Estimated by a model fitted to DFT

hexagonal GaN, first-neighbour pair formed by Sn substituting for Ga and a single Li atom replacing Ga by ML-predicted HSE06 => binding energy (positive if they attract) (between neutral defects) 3.23 eV
α-quartz SiO2, complex of an O vacancy and a Fe atom at an interstitial site by ML-HSE06 => defect-pair binding energy for v_O(0) + Fe_i(-1) → v_O–Fe_i(-1) 1.2 eV
4H-silicon carbide, complex of a vanadium substitutional on Si and a Ti substitutional on Si by surrogate DFT-HSE06 (remark: shallow levels aren't counted) => transition level below conduction band (+1/0) 2.08 eV
monoclinic HfO2 in P21/c, K interstitial beside a vacant Hf site by ML-HSE06 => binding energy (positive if they attract) (Fermi level at the conduction band's bottom) 3.04 eV
m-ZrO2, Ge_Zr substitutional defect and In occupying one Zr site on neighbouring sites by ML-HSE06 (remark: shallow levels aren't counted) => thermodynamic charge transition level (+2/+1) from the valence band 0.26 eV
zinc-blende GaAs in F-43m, Sc on Ga's site next to interstitial vanadium (V, which isn't a vacancy) by ML-estimated DFT-HSE06 (remark: shallow levels aren't counted) => trap level E_t − E_v (+1/0) 1.15 eV
h-BN, N_B-Y_B pair by ML-estimated HSE06 (remark: shallow levels aren't counted) => location of ε(-1/-2) above the valence band edge 5.34 eV
bixbyite Y2O3, substitutional C on the Y sublattice next to W on the Y site by ML-predicted HSE06 (remark: shallow levels aren't counted) => energy of the 0/-2 transition below the conduction band bottom 1.37 eV